Learned estimates of DFT results for possibly hypothetical materials (not simulated directly):

compound	symmetry	method	total solar absorptance of an opaque surface [%]
Sr5NiAg7Au3	C2/m	ML-r2SCAN meta-GGA	38.1
Hf8Ti4Ni9Rh3	R-3m	ML-r2SCAN meta-GGA	41.0
MgZr2InPd2Pt	I4mm	ML-r2SCAN meta-GGA	46.3
Mg7Sn3C2	Cmmm	ML-r2SCAN meta-GGA	46.5
Hf4WN2	Cmcm	ML-r2SCAN meta-GGA	46.7
Mg12Al8Sn4Pd5Au6	R-3m	ML-r2SCAN meta-GGA	32.0
Ba8Sr4Ca3YAg4	P-6m2	ML-r2SCAN meta-GGA	37.4
HfPdZn2	F-43m	ML-r2SCAN meta-GGA	45.4
ScTi3Nb3FePt5	Cmcm	ML-r2SCAN meta-GGA	38.8
La2Rh4Sn3Sb	P-4m2	ML-r2SCAN meta-GGA	44.2
Ba3Cu9Ge2	Pm	ML-r2SCAN meta-GGA	43.7
Hf2Ni4Ga3	P4/mmm	ML-r2SCAN meta-GGA	44.1